Q: What does ML-DFT (r2SCAN) give for Sr$_{6}$CaSn(BO$_{3}$)$_{6}$ (R$\bar{3}$, rhombohedral)?
A: The E$_{f}$ is -2.97 eV/atom.

Q: What does ML-DFT (r2SCAN) give for Ti$_{4}$GeN$_{2}$ (P6$_{3}$/mmc, hexagonal)?
A: The E$_{f}$ is -1.39 eV/atom.

Q: What does ML-DFT (r2SCAN) give for LuGa$_{3}$O$_{6}$ (Im$\bar{3}$m, cubic)?
A: The E$_{f}$ is -2.43 eV/atom.

Q: What does ML-DFT (r2SCAN) give for SnTi$_{7}$O$_{16}$ (P$\bar{1}$, triclinic)?
A: The E$_{f}$ is -3.12 eV/atom.